Neural-network predictions for possibly hypothetical materials

We ran ML-r²SCAN on orthorhombic Zn₂Nb₂Se₅ (Pca2₁) and found that its heat of formation is -0.87 eV atom⁻¹.

When trigonal K₃TiRu₁₃O₃₆ (P312) is calculated with ML-r2SCAN+U, the heat of formation is -1.25 eV atom⁻¹.

When Sc4Zr3WN8 (Pmmn) is calculated with ML-r²SCAN, the heat of formation is -1.91 eV atom⁻¹.

We ran ML-r2SCAN+rVV10 on triclinic Tl₂PtO₅ (P1) and found that its heat of formation is -0.72 eV atom⁻¹.

We ran ML-HSE06 on cubic ordered CdSe₀.₇₅S₀.₂₅ (P-43m) and found that its heat of formation is -0.75 eV atom⁻¹.

We ran ML-r²SCAN on orthorhombic Ti₄ZnSi₂B₄ (Cmmm) and found that its heat of formation is -0.79 eV atom⁻¹.

We ran ML-r2SCAN+rVV10 on B12Se6S12 (R-3) and found that its heat of formation is -0.34 eV atom⁻¹.

We ran ML-r2SCAN+rVV10 on Rb3NpPu2Se6 (C2/m) and found that its heat of formation is -1.83 eV atom⁻¹.